Surrogate-model predictions

According to estimated HSE06, a nearest-neighbor pair of a Ni atom at an interstitial site and an extra, interstitial Li atom in polar orthorhombic HfO2 has a binding energy for Li_i(-1) + Ni_i(-2) → Li_i–Ni_i(-3) of 0.47 eV.

According to ML-estimated HSE06, a complex of an Al vacancy and interstitial Be in α-Al2O3 has a binding energy of the complex formed via v_Al(0) + Be_i(+2) → v_Al–Be_i(+2) of 1.97 eV.

According to ML-estimated HSE06, B occupying one Si site adjacent to the As-on-Si substitution in β-Si3N4 has a pair binding energy at total charge 0 of 0.76 eV.